A fitted model's guesses for materials that may not exist (not first-principles results):

With ML-DFT-HSE06, we obtain for the Nd_Sr defect in SrWO4 (#88) (remark: further charges may be stable; 4f levels left out) an E(+/0) - E_VBM of 4.94 eV. With ML-r2SCAN+rVV10, we obtain for Na4SnP6O18 (#1) an incompressibility of 39.8 GPa. Calculations on Zr10TiHW4N14 (#63) with ML-DFT-r2SCAN yield a predicted VBM–CBM gap of 0.00 eV. With ML-r2SCAN+U, we obtain for Ba6Th4Zr2Pb3O21 (P-1) (at 300 K) a κ_L (isotopically pure) of 1.34 W/(m·K). With ML-DFT-r2SCAN, we obtain for Te-Si-O glass (cation ratio Te:Si = 71:29) (remark: a learned potential made the glass) a static k value of 15.0. Calculations on ordered Sr0.5Ca0.5TiGeF10 (#1) with ML-r2SCAN and r2SCAN+rVV10 yield a static dielectric constant of 6.35. Calculations on a neutral Sc vacancy in ScAgAuIn (F-43m) (Sc-rich) with ML-DFT-r2SCAN yield an E_f of 1.82 eV. With ML-r2SCAN+rVV10, we obtain for a Pm-3m niobium monoxide (100)/P4/mmm TiAlN2 (001) [rock salt (100)] stack (remark: this method failed a lab check) a work of interfacial separation of 4.28 J/m2. Calculations on a (210)-oriented BaSe surface (#225) (from the bulk band edges) with ML-DFT-HSE06 yield an IP of 4.89 eV. Calculations on a Cmcm magnesium dititanate (110)/P-4m2 InGaAs2 (100) [zincblende (110)] stack, fit 3 with ML-r2SCAN+rVV10 (remark: this method failed a lab check) yield a work of interfacial separation of 0.52 J/m2. Calculations on InBi7Ir2S4 (P2) with ML-r2SCAN+rVV10 yield a ΔE_f of -0.28 eV per atom. Calculations on a (101)-oriented GaTaO2 surface (#11) with ML-DFT-r2SCAN yield a WF of 4.13 eV.